Estimates for ideal, clean interfaces

We ran ML-r2SCAN+rVV10 on a cubic cesium tellurium chloride (110)/monoclinic arsenic telluride (001) junction and found that its work of separation is 0.2 J/m².
When a CsCl-type LiTl(100)/rhombohedral Ge4As2Te7(0001) junction is calculated with ML-r2SCAN+rVV10 (remark: this method failed a lab check: work of separation), the work of separation is 1 J/m².
When Im-3m W(111) on Pnma CaTiO3(010) is calculated with ML-r2SCAN+rVV10 (remark: this method failed a lab check: work of separation), the work of separation is 2.6 J/m².
We ran ML-r2SCAN+rVV10 on a bcc lithium(110)/tetragonal V3B2(201) junction and found that its work of separation is 2.2 J/m².
When a CrB-type tantalum monoboride (001)/monoclinic arsenic trisulfide (010) junction is calculated with ML-r2SCAN+rVV10 (remark: this method failed a lab check: work of separation), the work of separation is 2.4 J/m².
When P6/mmm AlB2(0001) on Fm-3m NbN(100) is calculated with ML-r2SCAN+rVV10, the work of separation is 2.8 J/m².
When a tetragonal titanium trialuminide (112)/tetragonal titanium hydride (101) junction is calculated with ML-r2SCAN+rVV10, the work of separation is 2.3 J/m².
When a cubic lanthanum monotelluride (100)/hexagonal yttrium diboride (10-11) junction is calculated with ML-r2SCAN+rVV10, the work of separation is 1.2 J/m².
We ran ML-r2SCAN+rVV10 on a hexagonal AuSn(10-11)/tetragonal SrNb4O6(001) junction and found that its work of separation is 1.2 J/m².
We ran ML-r2SCAN+rVV10 on P63/mmc AuSn(0001) on P63/mcm Y5Ge3(0001) and found that its work of separation is 3.1 J/m².
We ran ML-r2SCAN+rVV10 on a rock-salt terbium nitride (100)/cubic barium selenide (100) junction and found that its work of separation is 0.5 J/m².
We ran ML-r2SCAN+rVV10 on a hexagonal molybdenum ditelluride (0001)/tetragonal InGaAs2(001) [zincblende (100)] junction and found that its work of separation is 0.3 J/m².
We ran ML-r2SCAN+rVV10 on a cubic LiZn(110)/cubic strontium fluoride (110) junction (remark: this method failed a lab check: work of separation) and found that its work of separation is 1.1 J/m².